Task: estimate the ML-r2SCAN result for Ta<sub>6</sub>MnRh<sub>2</sub> (#189).
Answer: predicted band gap 0.00 eV